Machine-learning estimates, not calculations

monoclinic HfO2 [P21/c], La on Hf's site next to Re on Hf's site
functional: ML-estimated HSE06
remark: shallow levels aren't counted
charge-state transition level (2−/3−) referenced to the VBM: 5.26 eV